## La3AgTe6 (space group P-1)
ML-DFT-r2SCAN results
remark: without LO-TO splitting
highest-frequency Γ mode without LO–TO splitting: 159 1/cm

## LuAsO4 (space group Cmcm)
ML-DFT-r2SCAN results
remark: without LO-TO splitting
highest-frequency Γ mode without LO–TO splitting: 932 1/cm

## SeS7 (space group I4/mmm)
ML-r²SCAN+rVV10 results
remark: without LO-TO splitting
highest-frequency Γ mode without LO–TO splitting: 560 1/cm

## La2ScGa4SbO12 (space group Ima2)
ML-DFT-r2SCAN results
remark: without LO-TO splitting
highest-frequency Γ mode without LO–TO splitting: 761 1/cm

## LiYNiF6 (space group P42nm)
ML-r²SCAN+U results
remark: without LO-TO splitting
highest-frequency Γ mode without LO–TO splitting: 544 1/cm

## Ba2YTaO6 (space group Fm-3m)
ML-DFT-r2SCAN results
remark: without LO-TO splitting
highest-frequency Γ mode without LO–TO splitting: 827 1/cm

## Rb6Mg2(SiO3)4(SO4) (space group Fd-3)
ML-DFT-r2SCAN results
remark: without LO-TO splitting
highest-frequency Γ mode without LO–TO splitting: 1168 1/cm

## AgBe2BTe4 (space group I-42m)
ML-DFT-r2SCAN results
remark: without LO-TO splitting
highest-frequency Γ mode without LO–TO splitting: 557 1/cm

## MgCd3Si4As8 (space group P1)
ML-HSEsol results
remark: without LO-TO splitting
highest-frequency Γ mode without LO–TO splitting: 418 1/cm

## CaVTeO6 (space group P-31c)
ML-DFT-r2SCAN results
remark: without LO-TO splitting
highest-frequency Γ mode without LO–TO splitting: 722 1/cm

## RbY2CuS4 (space group Cmcm)
ML-DFT-r2SCAN results
remark: without LO-TO splitting
highest-frequency Γ mode without LO–TO splitting: 337 1/cm

## Sr6Y2Co4O15 (space group P2/c)
ML-r²SCAN+U results
remark: without LO-TO splitting
highest-frequency Γ mode without LO–TO splitting: 715 1/cm

## BaMn2Sb2 (space group P-3m1)
ML-r²SCAN+rVV10 results
remark: without LO-TO splitting
highest-frequency Γ mode without LO–TO splitting: 191 1/cm

## Ba5Ti2O9 (space group P321)
ML-DFT-r2SCAN results
remark: without LO-TO splitting
highest-frequency Γ mode without LO–TO splitting: 736 1/cm

## TaMnP (space group Pnma)
ML-DFT-r2SCAN results
remark: without LO-TO splitting
highest-frequency Γ mode without LO–TO splitting: 420 1/cm

## SrCu2O3 (space group Cmmm)
ML-DFT-r2SCAN results
remark: without LO-TO splitting
highest-frequency Γ mode without LO–TO splitting: 601 1/cm

## AcSnSe3 (space group P21/c)
ML-DFT-r2SCAN results
remark: without LO-TO splitting
highest-frequency Γ mode without LO–TO splitting: 242 1/cm

## Nb2Mo2O11 (space group Cm)
ML-DFT-r2SCAN results
remark: without LO-TO splitting
highest-frequency Γ mode without LO–TO splitting: 1012 1/cm

## ZnF2 (space group Fm-3m)
ML-DFT-r2SCAN results
remark: without LO-TO splitting
highest-frequency Γ mode without LO–TO splitting: 382 1/cm

## SbSeBr (space group Pnma)
ML-r²SCAN+rVV10 results
remark: without LO-TO splitting
highest-frequency Γ mode without LO–TO splitting: 231 1/cm

## Sc2Al4Se9O36 (space group R-3)
ML-DFT-r2SCAN results
remark: without LO-TO splitting
highest-frequency Γ mode without LO–TO splitting: 1032 1/cm

## RaZr6O13 (space group P-1)
ML-r²SCANh results
remark: without LO-TO splitting
highest-frequency Γ mode without LO–TO splitting: 787 1/cm

## La5Ge3F (space group I4/mcm)
ML-DFT-r2SCAN results
remark: without LO-TO splitting
highest-frequency Γ mode without LO–TO splitting: 238 1/cm

## Gd2Mo4N2O9 (space group P-1)
ML-DFT-r2SCAN results
remark: without LO-TO splitting
highest-frequency Γ mode without LO–TO splitting: 808 1/cm